A fitted model's guesses for materials that may not exist (not first-principles results).

compound, space group, theory, remark, result
TlTaOsO6, #149, ML-HSE06, -, predicted E_g 1.16 eV
a-TaSiAlOx (Ta:Si:Al = 51:30:19), -, ML-r2SCAN, a learned potential made the glass, static dielectric constant 9.7
Pt3Ga/ZnS (001) Schottky contact, -, ML-r2SCAN with HSE06 band edges, this method failed a lab check, barrier height Φ_Bn 1.61 eV
Pt3Te4/6H-SiC (0001) Schottky contact, -, ML-r2SCAN with HSE06 band edges, this method failed a lab check, barrier height Φ_Bn 0.90 eV
Al2SiS, Pmn21, ML-G0W0 with spin-orbit coupling, -, predicted E_g 1.72 eV
LaAl0.25Sc0.75O3/Ba0.5Pb0.5HfO3 on Ba0.5Sr0.5TiO3(001), -, an ML model of a dielectric-dependent hybrid + spin-orbit coupling, this method failed a lab check, band offset CBM(Ba0.5Pb0.5HfO3) − CBM(LaAl0.25Sc0.75O3) -1.97 eV
AlGaAs (Al fraction 0.3125)/InAsP (P fraction 0.1875) interface on a (001) In0.375Ga0.625As substrate, -, ML-HSE06 + spin-orbit coupling, this method failed a lab check, band offset CBM(InAs0.8125P0.1875) − CBM(Al0.3125Ga0.6875As) -0.63 eV
La2Ag3Al4Ge, #115, ML-r2SCAN, -, unscreened plasma frequency 4.01 eV
TlS2, Pnma, ML-r2SCAN, -, hole effective mass 0.98 m_e
a-AlNbTiOx (Al:Nb:Ti = 83:10:7), -, ML-r2SCAN+rVV10, a learned potential made the glass, E_form -3.19 eV per atom
Co3Sb3Te2O16, #164, ML-DD-r2SCANH with spin-orbit coupling, -, predicted E_g 3.03 eV
(11-23)-oriented PF5 surface, #194, ML-r2SCAN+rVV10, -, surface energy σ 0.10 J/m^2